Properties predicted by machine learning for real and hypothetical materials (not calculations).

When the (112) surface of FePt3Zn2 (P4/mmm) is calculated with ML-DFT (r2SCAN), the surface energy σ is 1.72 J m-2.

When Al4 O12 Si3(201̄) surface (C2/m) is calculated with ML-DFT (r2SCAN), the surface energy σ is 1.07 J m-2.

We ran ML-DD-RSH-CAM on a vacant As site (VAs) in As4 Cd2 Si1 Sn1 (I4̄) (remark: further charges may be stable) and found that its acceptor ionization energy (0/-) is 0.75 eV.

We ran ML-r²SCAN+rVV10 on the Ge_In–In_Ge double antisite in Ge1 In2 O1 (I4̄2d) (charge: 0) and found that its swap energy ΔE_swap for two nearby atoms is 1.08 eV.